Values estimated by a neural network for real and hypothetical materials (not first-principles results).

A neutral vacant N site (Va_N) in Sc3MgN3 (space group I-43m, #217) (μ_N at the N-rich limit) was studied in ML-r2SCAN meta-GGA, where its formation energy equals 4.6 eV.

ZnSO4 (space group Pnma) was studied in ML-r2SCAN meta-GGA, where its mean linear thermal expansion at 300 K equals 14 ppm/K.

Within ML-r2SCAN meta-GGA, In2Au3(10-1) surface (space group C2, #5) is found to have a surface energy of 0.6 J/m².

monolayer PtS2 on Mg(10-10) was studied in ML-r²SCAN+rVV10, where its unrelaxed work of separation equals 1.7 J/m².

kaolinite (Al2Si2O9H4) was studied in ML-r2SCAN meta-GGA, where its bulk modulus equals 55 GPa.

Within ML-r²SCAN+rVV10, the Na2S (111) [Fm-3m]/CdS (110) [F-43m] interface (remark: this method failed a lab check) is found to have a work of separation of 0.5 J/m².

W3Ge (space group Fm-3m) was studied in ML-r2SCAN meta-GGA, where its formation energy equals 0.2 eV per atom.

A Li-on-Cu substitution (Li_Cu) in CaCu3O4 (space group I222, #23) was studied in ML-r²SCAN with HSE06 band edges (remark: further charges may be stable), where its transition level above valence band (0/-1) equals 0.6 eV.

Within ML-r2SCAN meta-GGA, Co6SrAu (space group I4/mmm) is found to have a bulk modulus of 107 GPa.

In3FeSi2O10 (space group P21, #4) was studied in ML-r²SCAN+U, where its hole mass equals 8 m_e.

K0.5Na0.5TaO3/La0.5Y0.5ScO3 on SrTiO3(001) was studied in an ML model of a dielectric-dependent hybrid + spin-orbit coupling (remark: this method failed a lab check), where its hole barrier from the first layer into the second equals -0.3 eV.

Within ML-r²SCAN+rVV10 with HSE06 band edges, Pm-3n V3Sb(100) on R-3m Sb2Te2Se(0001) (remark: this method failed a lab check) is found to have an electron barrier of 0.0 eV.

WTa2TiBa2O12 (space group P3, #143) was studied in ML-r²SCANh, where its static dielectric constant equals 17.

Zn3Sr2Te5 (space group C2, #5) was studied in ML-r2SCAN meta-GGA, where its electronic permittivity by r2SCAN equals 7.1.

Within ML-r2SCAN meta-GGA, SbCuPO (space group P4/nmm) is found to have a bulk modulus of 66 GPa.

Within ML-r²SCAN with HSE06 band edges, a Zn interstitial (Zn_i) in LaF3 (space group Pnma, #62) (growth conditions most conducive to defect formation) (remark: further charges may be stable) is found to have a formation energy with Fermi level in mid gap of 1.3 eV.